rock-salt SrPo(100) covered by rhombohedral NaBiO3(0001)
functional: ML-r2SCAN+rVV10 with HSE06 band edges
ΔE_v (NaBiO3 relative to SrPo): -3.55 eV

tetragonal Ba4Sb2O(001) covered by cubic CoAl2O4(100)
functional: ML-r2SCAN+rVV10 with HSE06 band edges
ΔE_v (CoAl2O4 relative to Ba4Sb2O): -2.90 eV

cubic GaAs(100) covered by tetragonal MgF2(100), lattice match 2
functional: ML-r2SCAN+rVV10 with HSE06 band edges
ΔE_v (MgF2 relative to GaAs): -6.85 eV

I4/mmm Bi2O2Te(101) on Pnnm OsSb2(010)
functional: ML-r2SCAN+rVV10 with HSE06 band edges
ΔE_v (Bi2O2Te relative to OsSb2): 0.34 eV